Rough figures, taken from calculations and perturbed at random.

[approximate r²SCAN] The segregation free energy at grain boundaries (ΔF_seg) for Co in the Ru matrix (T = 700 K) is about 0.0 eV.
We consider Tc in the W matrix (T = 400 K), for which the approximate r²SCAN segregation free energy at grain boundaries (ΔF_seg) is -0.8 eV.
The approximate r²SCAN segregation free energy at grain boundaries (ΔF_seg) for Li in the Mo matrix (T = 600 K) is -0.71 eV.
Going by approximate r²SCAN, the segregation free energy at grain boundaries (ΔF_seg) for S in the W matrix (T = 750 K) should be about -2.7 eV.
For Rh in the Ag matrix (T = 900 K), approximate r²SCAN gives the segregation free energy at grain boundaries (ΔF_seg) as 0.04 eV.
The value we adopt for the approximate r²SCAN segregation free energy at grain boundaries (ΔF_seg) of Na solute in hcp Co at 600 K is -0.42 eV.
